At the ML-HSE06 level, amorphous gallium-germanium-arsenic-selenium (11 at.% Ga, 4 at.% Ge, 38 at.% As and 47 at.% Se) (remark: a learned potential made the glass) shows a predicted band gap excluding tail states of 2.01 eV. According to ML-HSE06, a-Mg21.5Si14Ta5.8O48.1N10.6 (remark: a learned potential made the glass) has a predicted energy gap including band tails of 4.30 eV.